# ML estimates for possibly hypothetical materials (not first-principles results)

I4̄ trinickel phosphide (100) deposited on Pm3̄m barium stannate (100) by ML-r2SCAN+rVV10 with HSE06 band edges (remark: this method failed a lab check) → φBn -0.14 eV